Fm-3m NaBr(100) on I-42d CuGaSe2(110) by ML-r2SCAN+rVV10 with HSE06 band edges => valence offset (film less substrate) -2.2 eV